ML estimates for known or invented materials:

Q: What does ML-r²SCAN and r²SCAN+rVV10 give for MnMg<sub>3</sub>S<sub>4</sub> (space group #215)?
A: The ε<sub>∞</sub> is 4.07.

Task: estimate the ML-r²SCAN with hybrid band edges result for amorphous Zr0.6Ti0.4O2 on 3C-SiC (remark: a learned potential made the glass; this method failed a lab check).
Answer: conduction-band offset ΔE<sub>c</sub> (Zr<sub>0.6</sub>Ti<sub>0.4</sub>O<sub>2</sub> relative to 3C-SiC) 1.27 eV

Task: estimate the ML-r²SCAN result for SiO<sub>2</sub>/HfO<sub>2</sub> (amorphous, oxide dipole layer with Sc/Tl = 75/25) (remark: a learned potential made the glass; this method failed a lab check; the HfO2 is largely crystalline).
Answer: V<sub>t</sub> shift -0.397 V

Task: estimate the ML-r²SCAN result for Mg<sub>10</sub>Y<sub>2</sub>ScSi (space group #129).
Answer: bulk modulus 46.5 GPa

Task: estimate the ML-GGA-PBEsol result for AlGaGe (space group #216).
Answer: heat of formation 0.10 eV atom⁻¹

Task: estimate the ML-r²SCAN with hybrid band edges result for amorphous Be0.8Si0.2O1.2 on GaN (remark: a learned potential made the glass; this method failed a lab check).
Answer: conduction-band offset ΔE<sub>c</sub> (Be<sub>0.8</sub>Si<sub>0.2</sub>O<sub>1.2</sub> relative to GaN) 3.45 eV

Task: estimate the ML-r²SCAN with HSE06's shift result for amorphous Ti<sub>0.49</sub>La<sub>0.42</sub>Sc<sub>0.09</sub>O<sub>x</sub> (remark: a learned potential made the glass; this method failed a lab check).
Answer: predicted Tauc band gap 4.50 eV

Task: estimate the ML-r²SCAN result for lithium tetrachlorogallate (space group #146).
Answer: predicted E<sub>g</sub> 5.16 eV

Task: estimate the ML model of a dielectric-dependent hybrid+SOC result for the interface of AgTaO<sub>3</sub> with KNbO<sub>3</sub>, strained to KTaO<sub>3</sub> (001) (remark: this method failed a lab check).
Answer: valence band offset (AgTaO<sub>3</sub> relative to KNbO<sub>3</sub>) 0.43 eV

Task: estimate the ML-r²SCAN+U result for CrZnAgF<sub>6</sub> (space group #15).
Answer: shear modulus 16.0 GPa

Q: What does ML-r²SCAN+rVV10 with HSE06 band edges give for PtSe<sub>2</sub> monolayer/Cd(0001) (remark: this method failed a lab check)?
A: The electron barrier height is 0.55 eV.

Q: What does ML-r²SCAN+rVV10 give for CdRb<sub>6</sub>Br<sub>8</sub> (space group #12)?
A: The conduction-band effective mass is 0.51 mₑ.

Task: estimate the ML model of a learned potential result for amorphous In14Se79S7.
Answer: density (d) 4.43 g/cm3

Task: estimate the ML-r²SCAN+rVV10 result for the (10-14) surface of InSiPS (space group R3m).
Answer: surface energy γ 0.72 J/m^2

Task: estimate the ML-r²SCAN result for SnZnTeO<sub>6</sub> (space group #163).
Answer: effective hole mass 4.2 mₑ

Q: What does ML-r²SCAN give for a Pd<sub>2</sub>As contact to Ga<sub>2</sub>AsSb(110)?
A: The interfacial energy is 0.26 J/m^2.

Task: estimate the ML-r²SCAN result for a LaSi contact to AlN(0001).
Answer: interfacial energy 1.67 J/m^2

Task: estimate the ML-r²SCAN result for amorphous Si89Sc6La5 oxynitride with 26% N (remark: a learned potential made the glass).
Answer: formation energy per atom -2.43 eV atom⁻¹

Q: What does ML-DD-RSH-CAM give for a native Li interstitial (Li<sub>i</sub>) in Li<sub>6</sub>SeO<sub>6</sub> (space group #148) (remark: further charges may be stable)?
A: The (0/-) level relative to the valence band maximum is 6.06 eV.

Task: estimate the ML-r²SCAN result for SbO<sub>5</sub>As(20-1) (space group #15).
Answer: IP 8.27 eV

Task: estimate the ML-r²SCAN+rVV10 result for Bi<sub>2</sub>Mg (space group #96).
Answer: effective hole mass 0.66 mₑ

Task: estimate the ML-r²SCAN+rVV10 with HSE06 band edges result for the YSi(001)/GaAs(110) interface (remark: this method failed a lab check).
Answer: electron barrier height 0.72 eV

Q: What does ML-r²SCAN give for a neutral vacant Nb site (Va<sub>Nb</sub>) in Nb<sub>4</sub>RhS<sub>8</sub> (space group #194) (Nb-rich)?
A: The formation energy is 5.07 eV.

Q: What does ML-r²SCAN give for Re<sub>3</sub>Ta deposited on a-HfO<sub>2</sub> (remark: a learned potential made the glass)?
A: The unrelaxed work of separation is 3.16 J/m^2.